Estimated by a model fitted to DFT

Formula	Symmetry	Case	Functional	Remark	Result
A-lanthanum oxide	-	C on the La site paired with C on the La site	ML-estimated HSE06	shallow levels aren't counted	transition level ε(0/2−) measured from the VBM 3.8 eV
zinc-blende gallium arsenide	F-43m, No. 216	As-site vacancy paired with an interstitial Co atom	ML-predicted HSE06	shallow levels aren't counted	transition level ε(2+/0) measured from the VBM 0.36 eV
β-silicon nitride	-	C on the Si site paired with Sr on the Si site	ML-predicted HSE06	shallow levels aren't counted	transition level ε(1+/0) measured from the VBM 0.74 eV
zinc-blende silicon carbide	-	Cl on the C site paired with P on the Si site	ML-HSE06	shallow levels aren't counted	transition level ε(1+/0) measured from the VBM 2.14 eV
ferroelectric orthorhombic hafnium oxide	-	Lu on the Hf site paired with an interstitial K atom	ML-estimated HSE06	shallow levels aren't counted	transition level ε(1+/0) measured from the VBM 0.45 eV
hexagonal gallium nitride	-	Y on the Ga site paired with an interstitial Cl atom	ML-predicted HSE06	shallow levels aren't counted	transition level ε(0/1−) measured from the VBM 2.46 eV
beta-gallium oxide	C2/m, No. 12	Na on the Ga site paired with Zr on the Ga site	ML-HSE06	shallow levels aren't counted	transition level ε(2+/1+) measured from the VBM 0.29 eV
MgO	Fm-3m	In on Mg's site next to interstitial Cu	ML-HSE06	shallow levels aren't counted	transition level ε(2+/0) measured from the VBM 5.16 eV
monoclinic zirconia	-	Ba on the Zr site paired with In on the Zr site	surrogate HSE06	shallow levels aren't counted	transition level ε(1−/3−) measured from the VBM 2.05 eV
HZO	Pc, No. 7	Li on the Zr site paired with Y on the Hf site, alloy with ordered site occupancy	ML-estimated HSE06	shallow levels aren't counted	transition level ε(1−/2−) measured from the VBM 1.46 eV
IGZO	P2/m, No. 10	O-on-Zn antisite defect paired with Sn on the Ga site, alloy with ordered site occupancy	estimated HSE06	shallow levels aren't counted	transition level ε(0/1−) measured from the VBM 2.46 eV
diamond cubic Si	Fd-3m	Pd on Si's site next to interstitial Fe	surrogate HSE06	shallow levels aren't counted	transition level ε(1+/0) measured from the VBM 0.46 eV